Machine-learning estimates, not calculations

Within estimated r2SCAN+rVV10, iridium(111) on a rock salt-type zirconium nitride (001) substrate (remark: this method has passed no lab check, and failed one on pairs that react) is found to have a work of separation W_sep of 3.76 J m-2. rhombohedral chromium tribromide (0001) covered by hexagonal holmium(0001) was studied in estimated r2SCAN+rVV10 (remark: this method failed a lab check: work of separation), where its work of separation W_sep equals 1.34 J m-2. C2/m NbTe2(20-1) on Fm-3m La(111) was studied in estimated r2SCAN+rVV10, where its work of separation W_sep equals 2.16 J m-2. Within estimated r2SCAN+rVV10, trigonal BaMg2P2(10-11) covered by hexagonal niobium nitride (10-10) (remark: this method failed a lab check: work of separation) is found to have a work of separation W_sep of 0.84 J m-2.